Task: estimate the ML-DFT (r2SCAN) result for a neutral vacant vanadium site in BaVSe4 (space group P4/nbm, no. 125) (V-rich regime).
Answer: E_f 4.04 eV

Task: estimate the ML-DFT (r2SCAN) result for a neutral vacant O site in MnCaO2 (space group I-42m, no. 121) (O-rich regime).
Answer: E_f 5.65 eV

Task: estimate the ML-r2SCAN+rVV10 result for a neutral Al vacancy in CuHg2AlP4 (space group I-4) (Al-rich).
Answer: E_f 3.21 eV

Task: estimate the ML-DFT (r2SCAN) result for a neutral vacant O site in Ru2Cr3O10 (space group Pna21, no. 33) (O-rich regime).
Answer: E_f 2.72 eV